Approximate values from a learned model for known or invented materials:

Cd0.125Zn0.875O/In0.0625Al0.9375N on AlN(0001) by ML-HSE06+SOC (remark: this method failed a lab check) => CBO (second layer relative to the first layer) 1.69 eV
Ca4 Rh4 Si3 (No. 15) by ML-PBEsol => electron-phonon resistivity at 300 K 68 μΩ-cm
Ba1 O4 Tl1 V1 (No. 11) by ML-r2SCAN => electron effective mass m* 2.59 m_e
(100) Ag1 Pd1 Pt1 Sn1 surface (No. 216) by ML-r2SCAN => specific surface energy 1.22 J/m²
(010) O4 Pb1 Zr1 surface (No. 13) by ML-r2SCAN => VBM depth below vacuum 7.23 eV
calcium titanate (No. 38), C_i by an ML model of the study of a defect (r2SCAN, against HSE06's band edges) (remark: further charges may be stable) => E_form (mid-gap Fermi level, growth conditions favoring the defect) 1.19 eV
Hf1 In2 Sc5 (No. 55) by ML-r2SCAN => K0 72 GPa
V5W2Ir4 (C2/m) by ML-r2SCAN => plasma energy ħω_p 3.31 eV
SrSn3Se4O12 (P2/c) by ML-r2SCAN => static dielectric constant 11.7
Gd5 Ni1 S4 (No. 87) by ML-r2SCAN+rVV10 => predicted Eg 0.00 eV
F7 Fe1 Zr1 (No. 67) by ML-r2SCAN+U => electron effective mass m* 24.1 m_e
N2 P1 S1 Ti4 (No. 187) by ML-r2SCAN => K0 203 GPa
Ag8 Ge4 Pt3 Rh2 (No. 115) by ML-r2SCAN => predicted Eg 0.00 eV
Sc3B5Bi (P-6m2), (0001) surface by ML-r2SCAN => WF 4.49 eV
C5H9O4PS (Pna21), C vacancy by ML-HSE06 (remark: further charges may be stable) => charge-state transition level (+1/0) referenced to the VBM 0.53 eV
a-As0.29Sb0.05Te0.34Se0.32 by ML-r2SCAN+D3 (remark: a learned potential made the glass) => formation energy 0.03 eV per atom
Cu1 In1 S4 Sn1 (No. 95) by ML-HSE06 => predicted Eg 1.56 eV
Ge2 Si1 (No. 111) by ML-r2SCAN+rVV10 => K0 82 GPa
Al0.75Ga0.25N/In0.25Al0.6875Ga0.0625N on AlN(0001) by ML-HSE06+SOC (remark: this method failed a lab check) => VBO (first layer relative to the second layer) -0.56 eV
Cl11 K1 Tc2 (No. 2) by ML-r2SCAN+D4 => K0 13.1 GPa
Be2 Cr1 Hg1 Se7 Si1 Zn1 (No. 1) by ML-HSE06 => predicted Eg 1.45 eV
Zr3Mn2Cu (P4/mmm) by ML-r2SCAN => αV/3 at 300 K 11.2 10⁻⁶/K
Sm2Hf2O7 pyrochlore by ML-r2SCAN (remark: 4f levels left out) => predicted Eg 4.14 eV
Ag16 Mg1 Sr2 (No. 160) by ML-r2SCAN => plasma energy ħω_p 5.12 eV
amorphous Co58Zr22Al20 oxide by ML-r2SCAN (remark: a learned potential made the glass) => static k value 15.2
(010) F5 Mg1 Y1 surface (No. 13), from the bulk band edges by ML-HSE06 => VBM depth below vacuum 10.53 eV
In2 O6 Pb1 Zn1 (No. 146), Zn diffusing interstitially, ion charge: 2, path: the easiest by ML-HSE06 on a learned potential's paths => diffusion energy barrier 1.32 eV
amorphous silicon yttrium aluminum oxynitride (Y/(Si+Y+Al) = 0.27, Al/(Si+Y+Al) = 0.07, N/(N+O) = 0.26) by ML-r2SCAN (remark: a learned potential made the glass) => formation energy -2.63 eV per atom
rhodium, Ge at infinite dilution by ML-r2SCAN => E_sol relative to the pure solute element -0.80 eV
amorphous titanium magnesium aluminum oxynitride (Mg/(Ti+Mg+Al) = 0.2, Al/(Ti+Mg+Al) = 0.05, N/(N+O) = 0.27) by ML-r2SCAN+rVV10 (remark: a learned potential made the glass) => elastic modulus 147 GPa
O5 Sr2 Y2 (No. 12), V_Sr, at the allowed chemical potentials that minimize its formation energy by ML-r2SCAN with HSE06 band edges (remark: further charges may be stable) => midgap formation energy 0.48 eV
CH7RuSi9 (No. 15), V_H^0, H-rich limit by ML-r2SCAN+rVV10 => E_f 1.34 eV